Estimated by a model fitted to DFT

ML-predicted HSE06 gives the Sb_Ga-V_N pair in wurtzite GaN (P63mc) a binding energy (attraction positive) for Sb_Ga(+2) + v_N(-1) → Sb_Ga–v_N(+1) of 2.5 eV.